Approximate values: calculated results with some random noise added.

The approximate DFT-r2SCAN number for the (2−/1−) defect level above the top of the valence band of a Sr–Ta defect pair (Sr_Hf–Ta_Hf) in ordered Hf0.5Zr0.5O2 (#7, ordered arrangement of the alloy atoms) is 4.6 eV.
The approximate PBE0 data give the (0/1+) defect level above the top of the valence band for a Sc–H defect pair (Sc_Hf–H_i) in monoclinic HfO2 as about 0.3 eV.
Next is an Al–N defect pair (Al_Si–N_O) in ZrSiO4 (#141), where approximate DFT-r2SCAN puts the (2−/1−) defect level above the top of the valence band at about 2.4 eV.
According to approximate DFT-r2SCAN, the (3−/2−) defect level above the top of the valence band for Be on B's site next to a vacancy of B in cubic BAs (F-43m) equals about 1.23 eV.
With exchange and correlation described by approximate DFT-r2SCAN, the (2−/0) defect level above the top of the valence band for a Mg–Ti defect pair (Mg_Hf–Ti_Hf) in monoclinic HfO2 (#14) is about 0.3 eV.
